crystal & symmetry & case & theory & remark & result \\
\hline
Na2SbSeTe2 & Cmc2_1 & - & ML-r2SCAN+rVV10 & - & lowest plasma frequency 0.7 eV \\
Cl8Na3Tl3V & R-3m & - & ML-r2SCAN+U+rVV10 shifted to the HSE06 gap & - & birefringence at long wavelengths 0.03 \\
Cu2GaS4Y & I222 & - & ML-r2SCAN shifted to the HSE06 gap & - & refractive index at 589 nm 2.9 \\
melt-quenched amorphous H29O4Y67 (2.367 g/cc) & - & - & ML-r2SCAN+rVV10 & a learned potential made the glass; the potential biases the coordination & mean coordination 8 \\
Y3IrAl3Si2 & P-62m & - & ML-r²SCAN & - & interband ε2 (1.5 eV) 18 \\
C10H8Br2N2S2 & Cc & - & ML-r2SCAN+rVV10 shifted to the HSE06 gap & - & Abbe number 16 \\
CsNaRbSb & P-3m1 & at 300 K & ML-r2SCAN+rVV10 & - & median lifetime (heat carriers) 8 ps \\
TiZn5 & Cmmm & - & ML-r²SCAN & - & width of hyperbolic range 0.00 eV \\
AlI6Sb & P2_1/m & - & ML-r2SCAN+rVV10 shifted to the HSE06 gap & - & refractive index at 589 nm (along c) 2.5 \\
Zn2Cu & Cmcm & - & ML-r²SCAN & - & rms Fermi velocity 13 ×10⁵ m/s \\
Be2CuO5Pd2 & P3m1 & - & ML-r2SCANh & - & lead of parallel spins over the best other order -5 meV per magnetic atom \\
Ge15H16NOPu & P-1 & - & ML-r2SCAN+SOC & - & r2SCAN gap with the coupling 0.8 eV \\
ordered Ba0.5Sr0.5NpO4 & Cmmm & - & ML-r2SCAN+U & - & largest spin moment within a sphere 1.0 μB \\
Cu3F3Ge6O13 & R3m & - & ML-r2SCAN+U shifted to the HSE06 gap & - & predicted onset above band gap 0.21 eV \\
La3P2S & Immm & - & ML-r2SCAN+rVV10 & - & formation energy with spin-orbit coupling -2.1 eV/atom \\
RhSbF6 & Fm-3m & - & ML-HSE & - & electronic polarisability 13 Å³ per formula unit \\
In3La2Si2 & C2/m & - & ML-r²SCAN & - & interband ε2 (5 eV) 7.3 \\
ordered Hf0.5Zr0.5V & I4/mmm & - & ML-r²SCAN & - & magnetic moment 0.00 μB per atom \\
Cu4Pt3 & Immm & - & ML-r²SCAN & - & width of hyperbolic range 0.00 eV \\
O6PbSr2Ta & Fm-3m & - & ML-r²SCAN & - & permittivity at 633 nm (ε1) 3 \\
BeAlON & P-6m2 & - & ML-r2SCAN+rVV10 & - & cohesive energy 6.0 eV/atom \\
Au2FeZr5 & Pbam & - & ML-r²SCAN & - & states at the Fermi level 0.9 per eV per atom \\
F10H4N4Si16 & P-1 & - & ML-r2SCAN+rVV10 & - & longitudinal sound speed 4.5 km/s \\
BaBi2Sn2 & P4/nmm & (112) face & ML-r²SCAN & - & tensile surface stress averaged over directions 0.8 N/m \\
Pd2SrY & P4/mmm & - & ML-r²SCAN & - & interband ε2 (1 eV) 19 \\
CrSi on a Si (111) substrate, with Pt segregation & - & - & ML-r2SCAN with HSE06 band edges & this method failed a lab check & hole barrier 0.5 eV \\
Co6Si2B & P-62m & - & ML-r²SCAN & - & vibrational free energy (200 K) 40 meV/atom \\
Ir3PdSc4 & P2/m & - & ML-r²SCAN & - & rms Fermi velocity 6.4 ×10⁵ m/s \\
TaON (100) (P2_1/c) covered by Ba2HfS4 (001) (I4/mmm) & - & - & ML-r2SCAN+rVV10 & - & shortest distance across 2.5 Å \\
CoTi8 & I4/mmm & - & ML-r²SCAN & - & elastic constant (C33) 138 GPa \\
HgBeTe2 & C2/m & at 300 K & ML-r²SCAN & - & lattice thermal conductivity (c) 0.8 W/(m K) \\
La2PPd5 & I4mm & - & ML-r²SCAN & - & lowest plasma frequency 1.7 eV \\